Machine-learning estimates, not calculations

{"formula": "zinc-blende InP", "sg": "F-43m", "case": "nearest-neighbor pair of strontium replacing an indium atom and substitutional aluminum on the indium sublattice", "xc": "surrogate HSE06", "binding energy (positive if they attract) (Al_In(0) + Sr_In(-1) → Al_In–Sr_In(-1)) [eV]": 0.1}